Surrogate-model predictions

| crystal | theory | remark | work of separation W$_{sep}$ [J/m2] |
|---|---|---|---|
| Pt$_2$Ge$_3$(100) (Pnma) grown on LaMg$_2$(111) (Fd-3m) | ML-r²SCAN+rVV10 | - | 2.99 |
| K(110) on YF3(001) (β-YF3 structure) | ML-r²SCAN+rVV10 | this method failed a lab check: a work of adhesion's change between two substrates | 0.55 |
| Co$_2$MnSn(100) (Fm-3m) grown on TiB(101) (Pnma) | ML-r²SCAN+rVV10 | - | 5.03 |
| Ag$_2$O$_3$(010) (Fdd2) grown on HfO$_2$(111) (Fm-3m) | ML-r²SCAN+rVV10 | - | 1.5 |
| Pm-3n Mo3Ga(110) on I4/mcm Co2B(211) | ML-r²SCAN+rVV10 | - | 4.64 |
| AlB$_2$(10-11) (P6/mmm) grown on GaSb(111)A (F-43m) | ML-r²SCAN+rVV10 | this method failed a lab check: work of separation | 1.07 |
| Cr(110) on YAlO3(100) (orthorhombic perovskite structure) | ML-r²SCAN+rVV10 | this method failed a lab check: a work of adhesion's change between two substrates | 2.11 |
| K$_2$O(110) (Fm-3m) grown on KLaS$_2$(10-14) (R-3m) | ML-r²SCAN+rVV10 | - | 0.91 |